| crystal | space group | theory | remark | predicted E_gap [eV] |
|---|---|---|---|---|
| Al2Ga7BN10 | Cm | ML-DD-RSH-CAM | - | 4.38 |
| Pt4H10DyN3O12 | P-1 | ML-DFT-HSE06 | 4f levels left out | 3.36 |
| Ta2Mn3O8 | C2/c | ML-DFT-HSE06 | - | 4.08 |
| CdZnZrHfO6 | R-3c | ML-GW (G0W0@HSE06) | - | 5.18 |
| AlScSrO4 | P21/m | ML-DFT-HSE06 | - | 5.52 |
| Be4MgTeSe4 | Cc | ML-DFT-HSE06 | - | 3.48 |
| Cs2K2TiO4 | I-42m | ML-GW (G0W0@r2SCAN) | - | 5.69 |
| SbMo2Te6 | C2/m | ML-DFT-HSE06 | - | 0.00 |